ML-r2SCAN+SOC predicts that TlAsO3 in P6322 has a r2SCAN gap with the coupling of 2.85 eV.